Estimates, from a fitted model

compound | ML-estimated thermal conductivity κ [W/(cm K)]
Ca0.69Sr0.31F2 0.0403
SrB2CO6 0.0289
EuP2Sc 0.0442
Sb2Sn21B6 0.126
Na7TaAs4 0.0138
LiZnS 0.0372
CrBS3 (space group Pnma) 0.055
Al0.834In1.251Se3 0.0091
Al0.48Ga0.52P 0.331
Rb3Fe7O12 0.0448
KAg5Te3 0.00210
AlPTe3 0.0126
Fe2GeBr10 0.0103
Na2PtTeO6 0.0422
Pb0.91Sn0.09S 0.0118
Zn0.951Cu0.0134Co0.0007S 0.136
SnS0.18Se0.82 0.0109
Eu2GePd2S8 0.0185
Ag7.92Cu0.08GeS6 0.00268
InSiSe3 0.0132
Pr3Al5O12 0.077
Er2MgC2 0.158
MnP3 0.101
Ga3Bi5Br12 0.0055
N2H8SnF6 (space group P-3m1) 0.0202
ScIO 0.0404
Pr3Y5O12 0.0351
BaFe1.92Mo0.08As2 0.0241
Ag9BiTe6 0.00228
Rb2YH5 0.0245
CsSn2I5 0.00368
ErNiIr 0.112